Ba4Rh2In3 (C2/m) by ML-DFT (r2SCAN) => enthalpy of formation -0.46 eV/atom
amorphous Al43La38Si16Ta3 oxide by ML-hybrid DFT (HSE06) (remark: a learned potential made the glass) => estimated band gap including tail states 5.44 eV
Ca0.5Pb0.5Zr0.75Ti0.25O3/BaGeO3 on Ca0.5Pb0.5HfO3(001) by an ML model of a dielectric-dependent hybrid with spin–orbit coupling (remark: this method failed a lab check) => band offset VBM(first layer) − VBM(second layer) 0.97 eV
Li7VO6 (Pna21), (100) surface plane by ML-DFT (r2SCAN) => ionization potential (IP) 4.83 eV
Sc7As3S6 (R3c) by ML-r2SCAN+rVV10 => compression modulus 79 GPa
La4NiSeS6 (P63mc) by ML-r2SCAN and HSE06 => static dielectric constant ε0 20.8
KNa2MgH5 (Immm) by ML-DFT (r2SCAN) => shear modulus 18.7 GPa
bilayer CdSeO3(H2O) by ML-r2SCAN+rVV10 (remark: this method failed a lab check) => separation energy per unit area 0.256 J m⁻²
interface between Nb (110) and SnO2-terminated BaSnO3 (001) (cubic perovskite structure) by ML-r2SCAN+rVV10 (remark: this method failed a lab check) => interface separation energy 3.15 J m⁻²
amorphous Sn83In17 oxide by ML-r2SCAN with HSE06's shift (remark: a learned potential made the glass; this method failed a lab check) => estimated optical gap E_opt from Tauc extrapolation 2.14 eV
Sr5Si3 on AlGaAs2(110) by ML-r2SCAN with HSE06 band edges (remark: this method failed a lab check) => barrier height ΦBn 0.89 eV
Li10Fe2CuIr8F10 (I4/mmm) by ML-r2SCAN+rVV10 => enthalpy of formation -1.76 eV/atom
Nb3Fe5Si4 (Pm), (112) surface by ML-DFT (r2SCAN) => surface energy per unit area 2.22 J m⁻²
ordered Ta1.5Nb1.5TlO8 (P1) by ML-DFT (r2SCAN) => compression modulus 121 GPa
Zr (P6/mmm), dilute limit of Al doping by ML-DFT (r2SCAN) => solution energy relative to the elemental solute -0.75 eV
Ba8TeW3O20 (C2) by ML-DFT (r2SCAN) => valence-band hole effective mass 11.0 mₑ
Os(0001) on MgF2(101) (rutile structure) by ML-r2SCAN+rVV10 with HSE06 band edges => barrier height ΦBn 3.64 eV
amorphous Ge28Si27Te20Se25 by an ML model of a learned potential => mass density (ρ) 4.20 g/cc
MoPt2Si3 on top of H-terminated diamond (111) by ML-DFT (r2SCAN) => areal energy density of the interface 0.40 J m⁻²
La3ErO6 (Ia-3), neutral missing O atom (VO), μ_O at the O-rich limit by ML-DFT (r2SCAN) => formation energy E_f 6.52 eV
NiSi2 on top of ZnO (000-1) by ML-DFT (r2SCAN) => areal energy density of the interface -1.37 J m⁻²
Li2Cu2O3 (P2/m), Hf substitutional on O (HfO) by ML-r2SCAN with HSE06 band edges (remark: further charges may be stable) => (0/-) acceptor level above the valence band 2.08 eV
Sc2Sb on top of Ga2AsSb (001) by ML-DFT (r2SCAN) => areal energy density of the interface -0.42 J m⁻²
Pd2SnS6 (C2/m), N substitutional on S (NS) by ML-r2SCAN+rVV10 with HSE06 band edges (remark: further charges may be stable) => (0/-) acceptor level above the valence band 0.89 eV
Cu2CoScO5 (Pc), (010) surface plane by ML-r2SCAN+rVV10 => ionization potential (IP) 5.53 eV
La3Au3As4 (I-43d) by ML-r2SCAN, quasi-harmonic to first order => direction-averaged linear expansion coefficient αL(300 K) computed with the r2SCAN functional 15.5 ppm/K
In3Ir5Os4Rh (C2/m) by ML-DFT (r2SCAN) => bulk resistivity at room temperature 32.7 μΩ-cm
Chevrel-phase Mo3Te4 (10-11) deposited on hexagonal MnTe (0001) by ML-r2SCAN+rVV10 with HSE06 band edges (remark: this method failed a lab check) => barrier height ΦBn 0.76 eV
GaSCl (P3m1) by ML-r2SCAN+D4 => estimated bandgap 3.21 eV
a-LaSiON (22.7 at.% La, 15.1 at.% Si, 57.8 at.% O and 4.4 at.% N) by ML-hybrid DFT (HSE06) (remark: a learned potential made the glass) => estimated band gap including tail states 4.88 eV
BeMoO4 (P3121), (10-12) surface plane by ML-DFT (r2SCAN) => ionization potential (IP) 8.21 eV
KNdBe2H8 (P-3) by ML-DFT (r2SCAN) => electron band mass 1.52 mₑ